Learned estimates of DFT results for possibly hypothetical materials (not first-principles results):

[ML-r²SCAN+rVV10 with HSE06 band edges] rhombohedral As(0001)/trigonal B2O3(01-11) interface (remark: this method failed a lab check): electron injection barrier = 3.06 eV